At the ML-r2SCAN level, the Ti–Sc exchange defect in ScTi$_{8}$N$_{11}$ (space group C2/m) (charge: 0) shows a formation energy of a pair of neighbouring anti-site defects of -0.4 eV.

According to ML-r2SCAN, the (100) face of Tl$_{2}$PdO$_{2}$ (space group Immm) (from the bulk band edges) has an ionization potential of 4.1 eV.

At the ML-r2SCAN+U level, CsCu2F6 (space group Fd-3m) (remark: without LO-TO splitting) shows a highest optical phonon frequency at Γ of 517 cm-1.

According to an ML model of the study of a defect (r2SCAN+rVV10, against HSE06's band edges, with one trapped carrier's self-interaction removed), a Co interstitial in PdSiSe$_{3}$ (space group C2/m) (remark: further charges may be stable) has a formation energy of the defect with the Fermi level at mid-gap, under growth conditions that favour it of 1.5 eV.

According to ML-r2SCAN, La$_{3}$Se$_{4}$ on AlN(0001) has an energy per unit interface area of 1.9 J m-2.

According to ML-r2SCAN, Ca$_{7}$Pd$_{3}$ (space group F$\bar{4}$3m) has a G of 13 GPa.

According to ML-r2SCAN+rVV10, Fr2Cs2PtO4 (space group P3) has a formation energy of -1.3 eV/atom.

At the ML-rev-vdW-DF2 level, Cd$_{2}$SiHgSe$_{5}$ (space group Cmmm) shows a predicted bandgap of 0.4 eV.

At the ML-r2SCAN+D3 level, amorphous Ge$_{72}$S$_{28}$ (remark: a learned potential made the glass) shows a formation energy per atom of -0.1 eV/atom.

At the ML-r2SCAN+rVV10 with HSE06 band edges level, P6/mmm ScB2(11-20) on I-42d AgAlTe2(101) (remark: this method failed a lab check) shows an electron injection barrier of 1.0 eV.

At the ML-r2SCAN level, Cd$_{2}$NbN$_{3}$ (space group P2$_{1}$/c) (temperature: 300) shows an isotropic average of the lattice thermal conductivity tensor at 300 K without isotopic disorder (phonon Boltzmann equation, r2SCAN meta-GGA) of 4 W/(m·K).

According to ML-r2SCAN+rVV10, the (041) face of BaCuVS$_{3}$ (space group Cmcm) has a surface energy per unit area of 0.7 J m-2.

At the ML-HSE06 + spin-orbit coupling level, the junction between In$_{0.1875}$Al$_{0.3125}$Ga$_{0.5}$As and Al$_{0.9375}$Ga$_{0.0625}$As$_{0.9375}$Sb$_{0.0625}$ (substrate: GaAs(001)) (remark: this method failed a lab check) shows a CBM of the second layer relative to the first layer of 0.0 eV.

According to ML-r2SCAN+rVV10, KRbAl$_{2}$Hg$_{4}$Te$_{8}$ (space group Pmmn) (remark: without LO-TO splitting) has a highest optical phonon frequency at Γ of 352 cm-1.

According to ML-optB86b-vdW, Sr$_{5}$Ca$_{5}$Si$_{3}$Ge$_{2}$ (space group P4/nmm) has a formation energy of -0.5 eV/atom.

According to ML-r2SCAN, the (10-10) surface of Sr6Ge (space group P-31m) has a surface energy per unit area of 0.4 J m-2.

According to ML-DD-RSH-CAM, substitutional aluminum on the tin site in BaSnF6 (space group R-3) (remark: further charges may be stable) has an acceptor ionization energy (0/−1) of 4.7 eV.

At the ML-r2SCAN level, the (10-11) surface of Ta2Au4C5 (space group R-3m) shows a surface energy per unit area of 1.1 J m-2.

At the ML-r2SCAN+rVV10 level, Fm-3m CsBr(100) on F-43m InSb(100) (remark: this method failed a lab check) shows a work of separation W$_{sep}$ of 0.3 J m-2.

At the ML-r2SCAN with hybrid band edges level, the Hf$_{0.7}$Ga$_{0.3}$O$_{1.85}$–Si interface (remark: a learned potential made the glass; this method failed a lab check) shows a conduction-edge offset (barrier for electrons) of 1.2 eV.

According to ML-r2SCAN, NaTlTi$_{2}$Cl$_{6}$ (space group Pa$\bar{3}$) has a G of 11 GPa.

At the ML-r2SCAN+rVV10 level, cubic HfMo$_{2}$(100) covered by orthorhombic CdP$_{2}$(100) (remark: this method failed a lab check) shows a work of separation W$_{sep}$ of 3.2 J m-2.

According to ML-r2SCAN+rVV10 with HSE06 band edges, Ni on Ga's site in AgGaTeSe (space group Cc) (in the growth that favours it most) (remark: further charges may be stable) has a formation energy with the Fermi level at midgap of 0.8 eV.

At the ML-r2SCAN+rVV10 level, NiAl(110)/1L Bi$_{2}$Te$_{3}$ shows an unrelaxed interfacial cleavage energy of 1.0 J m-2.

According to ML-r2SCAN+rVV10 with HSE06 band edges, Si incorporated on the Ga sublattice in Cu$_{2}$Ga$_{2}$Te$_{3}$S (space group C2) (optimal growth conditions for forming the defect) (remark: further charges may be stable) has a formation energy with the Fermi level at midgap of 1.0 eV.

At the ML-r2SCAN+U level, Y$_{2}$V$_{6}$Ge$_{2}$Mo$_{3}$Se$_{12}$O$_{18}$ (space group Cc) shows a compression modulus of 48 GPa.

At the ML-r2SCAN with HSE06 band edges level, LaZn on Cd$_{2}$SeTe(001) (remark: this method failed a lab check) shows an electron injection barrier of -0.4 eV.

According to ML-HSE06, F incorporated on the O sublattice in YMo$_{2}$SbO$_{9}$ (space group C2/c) (remark: further charges may be stable) has a (+1/0) thermodynamic transition level above the valence band edge of 2.8 eV.

At the ML-HSE06 level, SbGa2O4F (space group P32) shows an ion-clamped dielectric constant of 3.4.

According to ML-r2SCAN, TaTiIn$_{6}$ (space group P$\bar{3}$m1) has a formation energy of 0.0 eV/atom.

At the ML-r2SCAN+rVV10 level, the (110) face of WO$_{2}$(ONa)$_{2}$ (space group Cmce) (from the bulk band edges) shows an ionization potential of 6.9 eV.

According to ML-r2SCAN, the (001) surface of NiAu2F8 (space group P21/c) (from the bulk band edges) has an ionization potential of 9.5 eV.